Estimated by a model fitted to DFT

With estimated HSE06, we obtain for Be_i with charge +2 in tetragonal ZrO2 a migration barrier of 1.28 eV.